Estimated by a model fitted to DFT

crystal, space group, case, method, result
monoclinic ZrO2, P21/c, Ag on Zr's site next to interstitial K, ML-DFT-HSE06, binding energy (positive if they attract) (Ag_Zr(-2) + K_i(+1) → Ag_Zr–K_i(-1)) 1.12 eV
HfO2, Pca21, Lu on Hf's site next to a vacancy of O, estimated DFT-HSE06, binding energy (positive if they attract) (between neutral defects) 3.82 eV
α-quartz GeO2, P3121, Ag on Ge's site next to interstitial K, ML-estimated DFT-HSE06, binding energy (positive if they attract) (Fermi level at mid-gap) 2.01 eV
α-Al2O3, R-3c, K on Al's site next to Li on Al's site, estimated DFT-HSE06, binding energy (positive if they attract) (K_Al(-2) + Li_Al(-2) → K_Al–Li_Al(-4)) -1.34 eV
α-quartz silicon dioxide, P3221, nearest-neighbor Vac_Si–Y_Si pair, ML-DFT-HSE06, binding energy (positive if they attract) (Y_Si(-1) + v_Si(-2) → Y_Si–v_Si(-3)) 0.98 eV
bixbyite indium(III) oxide, -, nearest-neighbor Vac_In–Be_In pair, ML-DFT-HSE06, binding energy (positive if they attract) (Fermi level at mid-gap) 1.04 eV
germanium (Ge), -, nearest-neighbor Te_Ge–As_Ge pair, surrogate DFT-HSE06, binding energy (positive if they attract) (between neutral defects) 0.29 eV
hafnon (hafnium orthosilicate), -, nearest-neighbor W_Hf–Sn_Si pair, surrogate DFT-HSE06, binding energy (positive if they attract) (between neutral defects) 0.25 eV
beta-gallium(III) oxide, -, nearest-neighbor Cl_O–Ag_Ga pair, estimated DFT-HSE06, binding energy (positive if they attract) (Ag_Ga(-2) + Cl_O(+1) → Ag_Ga–Cl_O(-1)) 1.46 eV
A-type lanthana, -, nearest-neighbor Cr_i–Ti_La pair, ML-estimated DFT-HSE06, binding energy (positive if they attract) (Ti_La(+1) + Cr_i(+4) → Ti_La–Cr_i(+5)) 0.57 eV
2H-WS2, P63/mmc, Re on W's site next to interstitial Ni, ML-predicted DFT-HSE06, binding energy (positive if they attract) (Re_W(0) + Ni_i(0) → Re_W–Ni_i(0)) 0.13 eV
c-boron nitride, -, nearest-neighbor Mo_B–Al_B pair, ML-DFT-HSE06, binding energy (positive if they attract) (Fermi level at the valence band's top) -0.04 eV
4H-silicon carbide, -, nearest-neighbor Se_C–Au_Si pair, ML-DFT-HSE06, binding energy (positive if they attract) (Fermi level at mid-gap) 2.58 eV
cadmium telluride (CdTe), -, nearest-neighbor Sr_Cd–As_Te pair, ML-estimated DFT-HSE06, binding energy (positive if they attract) (Fermi level at the conduction band's bottom) 0.21 eV
zinc-blende ZnS, F-43m, F on S's site next to Mg on Zn's site, estimated DFT-HSE06, binding energy (positive if they attract) (Fermi level at mid-gap) 0.43 eV
MgO, Fm-3m, La on Mg's site next to interstitial Be, ML-DFT-HSE06, binding energy (positive if they attract) (La_Mg(+1) + Be_i(0) + e⁻ → La_Mg–Be_i(0)) 0.58 eV
HZO (HfZrO4), Pc, "nearest-neighbor In_Zr–C_O pair, modeled as an ordered alloy", ML-DFT-HSE06, binding energy (positive if they attract) (C_O(+2) + In_Zr(-1) → C_O–In_Zr(+1)) 0.9 eV
zinc-blende GaAs, F-43m, As on Ga's site next to interstitial K, surrogate DFT-HSE06, binding energy (positive if they attract) (As_Ga(+2) + K_i(+1) → As_Ga–K_i(+3)) -0.63 eV
gallium(III) nitride (GaN), -, nearest-neighbor F_i–Co_i pair, ML-estimated DFT-HSE06, binding energy (positive if they attract) (between neutral defects) 3.43 eV
2H-tungsten diselenide, -, nearest-neighbor Cl_i–Ti_W pair, estimated DFT-HSE06, binding energy (positive if they attract) (Fermi level at mid-gap) 1.41 eV
rutile SnO2, P42/mnm, Na on Sn's site next to Si on Sn's site, ML-estimated DFT-HSE06, binding energy (positive if they attract) (Na_Sn(+1) + Si_Sn(0) → Na_Sn–Si_Sn(+1)) 1.34 eV
IGZO (InGaZnO4), P2/m, "nearest-neighbor O_Ga–La_In pair, modeled as an ordered alloy", estimated DFT-HSE06, binding energy (positive if they attract) (Fermi level at mid-gap) 0.54 eV
Si2N2O, Cmc21, B on Si's site next to Te on N's site, surrogate DFT-HSE06, binding energy (positive if they attract) (B_Si(-1) + Te_N(+1) → B_Si–Te_N(0)) 1.96 eV
CuAu-I ordered InGaAs2, P-4m2, "In on As's site next to Sr on In's site, an ordered alloy", ML-DFT-HSE06, binding energy (positive if they attract) (between neutral defects) 0.67 eV
zircon-type ZrSiO4, -, nearest-neighbor Vac_Zr–Ta_Si pair, ML-predicted DFT-HSE06, binding energy (positive if they attract) (Ta_Si(+1) + v_Zr(+1) → Ta_Si–v_Zr(+2)) 0.75 eV
zinc-blende InP, F-43m, Ga on In's site next to a vacancy of P, ML-DFT-HSE06, binding energy (positive if they attract) (Ga_In(0) + v_P(-1) → Ga_In–v_P(-1)) -0.01 eV
rutile titania, -, nearest-neighbor Sr_Ti–F_O pair, ML-DFT-HSE06, binding energy (positive if they attract) (F_O(+1) + Sr_Ti(0) → F_O–Sr_Ti(+1)) 0.4 eV
alpha-stannous oxide, P4/nmm, nearest-neighbor Te_O–Al_Sn pair, ML-estimated DFT-HSE06, binding energy (positive if they attract) (between neutral defects) 0.41 eV
gallium antimonide (GaSb), -, nearest-neighbor Ge_Ga–Cd_Ga pair, ML-predicted DFT-HSE06, binding energy (positive if they attract) (Fermi level at the conduction band's bottom) 0.24 eV
zinc(II) oxide (ZnO), -, nearest-neighbor Zn_i–Cl_i pair, surrogate DFT-HSE06, binding energy (positive if they attract) (Cl_i(+1) + Zn_i(+2) + 2 e⁻ → Cl_i–Zn_i(+1)) -0.12 eV
C-type scandia, -, nearest-neighbor F_i–C_O pair, ML-predicted DFT-HSE06, binding energy (positive if they attract) (C_O(0) + F_i(-1) → C_O–F_i(-1)) 1.24 eV
β-Si3N4, P63/m, S on N's site next to interstitial Mn, ML-estimated DFT-HSE06, binding energy (positive if they attract) (S_N(-1) + Mn_i(0) → S_N–Mn_i(-1)) 1.11 eV